Properties predicted by machine learning (not simulated directly).

[ML-r2SCAN+U and HSE06] CdZnNiF6 (space group P-31c): low-frequency dielectric constant = 6.7
[ML-DFT-r2SCAN] crystalline Nb₃Re on top of a-HfO₂ (remark: a learned potential made the glass; this method failed a lab check): Φ_m,eff = 3.86 eV